Machine-learning estimates, not calculations

Calculations on the Ta_Si-V_Si pair in charge state +1 in SiC (4H) with ML-predicted HSE06 yield a kinetic barrier to long-range diffusion of 6.12 eV.
With estimated HSE06, we obtain for O atom at an interstitial site [+2] in AlN (space group P63mc) (wurtzite) a migration barrier of 2.59 eV.
With estimated HSE06, we obtain for a nearest-neighbor pair of a H interstitial and interstitial Be in rock-salt MgO (remark: shallow levels aren't counted) a ε(+1/-1) − E_V of 6.3 eV.
Calculations on the Si-on-Y substitution immediately neighbouring B substituting for Y in cubic Y2O3 with estimated HSE06 yield a charge-conserving binding energy for B_Y(0) + Si_Y(-1) → B_Y–Si_Y(-1) of 1.19 eV.
Calculations on a complex of substitutional Mg on the Zr sublattice and Y on the Zr site in monoclinic ZrO2 (space group P21/c) with ML-predicted HSE06 yield a binding energy with the Fermi level at the conduction band's bottom of -0.25 eV.
Calculations on Pd migration by the interstitial mechanism in ZrSiO4 (space group I41/amd) (zircon-type, charge +1) with ML-estimated r2SCAN yield a migration barrier of 0.38 eV.
Calculations on Lu on the La site paired with Sr on the La site in rhombohedral LaAlO3 (space group R-3c) with estimated HSE06 (remark: shallow levels aren't counted) yield a thermodynamic 0/-1 level above the valence band of 0.32 eV.
Calculations on the N interstitial next to Al at a site normally held by Hf in monoclinic HfO2 (space group P21/c) with estimated HSE06 yield a binding energy (positive if they attract) (Al_Hf(-1) + N_i(+2) → Al_Hf–N_i(+1)) of 1.98 eV.
With estimated HSE06, we obtain for a single Zn atom replacing La next to Ca substituting for La in hexagonal La2O3 a binding energy (attraction positive) for Ca_La(-1) + Zn_La(-3) → Ca_La–Zn_La(-4) of -0.12 eV.
With ML-estimated HSE06, we obtain for the Mn_Ga-Na_Ga complex in crystalline InGaZnO4, with Ga and Zn ordered in rows (remark: shallow levels aren't counted) a thermodynamic charge transition level (0/-1) from the valence band of 1.13 eV.
Calculations on the nearest-neighbour configuration of one Sr atom in place of a host Al atom and the Ga-on-O substitution in α-Al2O3 with estimated HSE06 (remark: shallow levels aren't counted) yield a charge transition level (-2/-3) below the conduction band minimum of 1.27 eV.
Calculations on a Se_As substitution paired with an extra, interstitial Mn atom in zinc-blende GaAs with ML-predicted HSE06 yield a binding energy at E_F = the valence band's top of -0.62 eV.
With ML-predicted HSE06, we obtain for the 1NN complex of a single Se vacancy with one Sc atom in place of a host W atom in bulk 2H-WSe2 (remark: shallow levels aren't counted) a transition level below conduction band (+1/0) of 1.16 eV.
With ML-HSE06, we obtain for the As_Si-Cd_Si complex in α-quartz SiO2 (remark: shallow levels aren't counted) a transition level above valence band (+1/0) of 0.89 eV.
Calculations on iodine replacing a nitrogen atom next to a V_O vacancy in orthorhombic Si2N2O with ML-predicted HSE06 yield a binding energy of the complex formed via I_N(+2) + v_O(0) → I_N–v_O(+2) of 1.03 eV.
With surrogate HSE06, we obtain for a complex of Ag replacing a Ge atom and Zn replacing a Ge atom in germanium a binding energy with the Fermi level at mid-gap of 0.4 eV.